Surrogate-model predictions for materials that may not exist:

When CoNbMoO₆ (No. 61) is calculated with ML-r2SCAN+U, the electron effective mass along c is 5.3 m_e. When Rb₂Dy₂Tl₂Te₅ (No. 129) is calculated with ML-r2SCAN+rVV10, the electron effective mass along c is 3.4 m_e. When CsLiScF₅ (No. 15) is calculated with ML-r²SCAN, the electron effective mass along c is 4.0 m_e. When K2CrO4 (Cmcm) is calculated with ML-r²SCAN, the electron effective mass along c is 5.6 m_e. We ran ML-r2SCAN+rVV10 on K₄Zn₂SeS₃ (No. 42) and found that its electron effective mass along c is 0.33 m_e. When Rb₄LiCuRh₂Br₁₂ (No. 2) is calculated with ML-r2SCAN+rVV10, the electron effective mass along c is 1.77 m_e. When C₈H₇IO (No. 19) is calculated with ML-r2SCAN+rVV10, the electron effective mass along c is 5.7 m_e. We ran ML-r²SCAN on RbLiInF₅ (No. 15) and found that its electron effective mass along c is 0.63 m_e.